Estimated by a model fitted to DFT

Formula & Symmetry & Case & Method & Migration barrier [eV] \\
\hline
zincblende ZnSe & F-43m & migration of the tantalum interstitial, q=+1 & ML-r²SCAN & 1.16 \\